Estimates, from a fitted model

For each compound: ML-estimated volume per atom [Å³ per atom]; ML-estimated Young's modulus [GPa]; ML-estimated Debye characteristic temperature [K]; ML-estimated linear coefficient of thermal expansion [10⁻⁶/K]
CuH<sub>8</sub>Cl<sub>2</sub>O<sub>4</sub>: 10.18 33 341 19.9
GdZnSbO: 19.92 70 241 13.9
AgNa3SnO4: 14.93 64 322 18.8
Zn<sub>13</sub>Nd: 15.95 140 359 19.8
EuGaN<sub>2</sub>: 13.56 200 421 6.9
CsBH3C2NF4: 13.58 15 205 31.8
Zn<sub>4</sub>LaSi<sub>3</sub>AsS<sub>13</sub>: 21.8 59 306 10.6
Ba<sub>5</sub>HfEr<sub>2</sub>Ga<sub>2</sub>O<sub>13</sub> (space group #194): 16.07 140 358 9.7
Cu<sub>4</sub>Eu<sub>4</sub>O<sub>19</sub>Sr<sub>4</sub>V<sub>2</sub>: 12.77 150 383 10.5
K2Zn2TeO6: 14.42 80 350 16.8
EuCu<sub>2</sub>P<sub>2</sub>: 16.87 120 296 15.4
TbZn<sub>0.25</sub>Cu<sub>0.75</sub>H<sub>3</sub>MoO<sub>7</sub>: 11.60 74 354 9.5
Si5F12: 15.90 22 254 27.0
Fe<sub>2.72</sub>Cr<sub>0.102</sub>P<sub>0.018</sub>O<sub>4</sub>: 10.19 200 564 10.0
K<sub>2</sub>MgFeC<sub>6</sub>O<sub>6</sub> (space group #14): 14.15 67 423 14.5
Cs<sub>6</sub>Na<sub>3</sub>AlSb<sub>4</sub>: 40.0 18 126 32.8
MnRu<sub>3</sub>: 13.46 380 475 9.0
Cs4CdI6: 48.4 13 95.7 38.4
SmGa<sub>2</sub>As<sub>2</sub>: 22.5 100 286 11.5
La2Ga: 30.5 55 191 11.3
Ni<sub>3</sub>Ir<sub>4</sub>Pt: 13.16 330 355 9.1
NaBeP: 17.20 90 517 19.1
Sr<sub>3</sub>Nb<sub>6</sub>C<sub>4</sub>O<sub>26</sub> (space group #189): 13.35 110 413 7.9
LiFeGaAs<sub>2</sub>O<sub>11</sub>: 13.32 67 381 11.4